# ML estimates for real and hypothetical materials

crystal; space group; system; functional; remark; result
amorphous Ti67Zr26Bi7 oxide; -; -; ML-r²SCAN with HSE06's shift; "a learned potential made the glass; this method failed a lab check"; estimated Tauc gap energy E_T 4.0 eV
Be2SiS4; P2_1; neutral Vac(S) center, μ_S at the S-rich limit; ML-r²SCAN+rVV10; -; formation energy 3.2 eV
amorphous Hf0.6Ge0.4O1.6/GaN heterojunction; -; -; ML-r²SCAN with hybrid band edges; "a learned potential made the glass; this method failed a lab check"; conduction band discontinuity (insulator relative to the semiconductor) 1.6 eV
Bi8ZrSi7O28; Cm; -; ML-HSE06; -; electronic dielectric constant 3.9
Sc2PtZn; Pmc2_1; -; ML-r2SCAN; -; estimated VBM–CBM gap 0.0 eV
interface of In0.75Ga0.25As0.5P0.5 with Al0.75Ga0.25As, strained to InP (001); -; -; ML-HSE06+SOC; this method failed a lab check; valence band offset of the first layer with respect to the second layer 0.0 eV
BaNiTe; P-6m2; -; ML-r²SCAN+rVV10; without LO-TO splitting; highest-frequency Γ mode without LO–TO splitting 182 1/cm
Ca(111) on YB6(111) (calcium hexaboride structure); -; -; ML-r²SCAN+rVV10; this method failed a lab check; W_sep 1.7 J m-2